Task: estimate the ML-r2SCAN+U result for Ni₅(SeO₃)₄I₂ (Pm).
Answer: electron effective mass 6.4 m_e

Q: What does ML-r²SCAN give for amorphous Al52Sr22Hf19Zr7 oxynitride with 22% N (remark: a learned potential made the glass)?
A: The static dielectric constant is 12.7.

Task: estimate the ML-r²SCAN result for amorphous Fe₂₇Hf₅₉P₁₄ alloy (remark: a learned potential made the glass; the modulus is about 15% above a fully relaxed glass's).
Answer: Young's modulus 114 GPa

Q: What does ML-r²SCAN give for amorphous B₁₆Co₇₂Fe₁₂ alloy (remark: a learned potential made the glass; the modulus is about 15% above a fully relaxed glass's)?
A: The Young's modulus is 171 GPa.

Task: estimate the ML-r²SCAN result for NbPt₄Ir (C2/m).
Answer: bulk modulus 284 GPa

Q: What does ML-r2SCAN+rVV10 give for K₂MnHfS₄ (Fddd)?
A: The hole mass is 5.1 m_e.

Q: What does ML-r²SCAN give for magnesium germanium nitride (Pna2₁)?
A: The mean lattice thermal conductivity with one isotope of each element at 300 K by the Boltzmann equation in r2SCAN is 71 W/(m K).

Task: estimate the ML-r2SCAN on a learned potential's paths result for migration of the nickel vacancy in Ni₃Sn₄ (C2/m) (path: the easiest).
Answer: migration barrier 1.23 eV

Q: What does ML-r²SCAN give for ScNb₆Zn₂Cu₃ (C2)?
A: The plasma frequency is 3.29 eV.

Task: estimate the ML-r²SCAN result for largely disordered Zn₃Ca/a-HfSiO₄, with 7 interfacial O atoms per nm² (remark: a learned potential made the glass).
Answer: unrelaxed work of separation 2.23 J/m²

Task: estimate the ML-r²SCAN result for PrNiSb₂ (P4/nmm).
Answer: resistivity at 300 K 58 μΩ cm

Task: estimate the ML model of a dielectric-dependent hybrid+SOC result for the Ca₀.₅Pb₀.₅Zr₀.₅Sn₀.₅O₃/SrTi₀.₇₅Hf₀.₂₅O₃ interface, coherently strained to (001)-oriented KTaO₃ (remark: this method failed a lab check).
Answer: hole barrier from the first layer into the second 0.82 eV

Task: estimate the ML-r²SCAN result for a LaMg₃N₃(0001) slab (P3̄1m).
Answer: ionization potential 3.36 eV

Task: estimate the ML-r2SCAN with HSE06 band edges result for holmium substituting for zinc in ordered ZnSe₀.₂₅S₀.₇₅ (P4̄3m) (growth conditions most conducive to defect formation) (remark: further charges may be stable).
Answer: formation energy with Fermi level in mid gap 1.06 eV

Task: estimate the ML model of a dielectric-dependent hybrid+SOC result for the Ag₀.₅K₀.₅TaO₃/SrSnO₃ interface, coherently strained to (001)-oriented Sr₀.₅Pb₀.₅SnO₃ (remark: this method failed a lab check).
Answer: electron barrier from the first layer into the second 0.00 eV

Task: estimate the ML-r²SCAN result for a LaSeO₅(010) slab (P2₁/c).
Answer: ionization potential 7.51 eV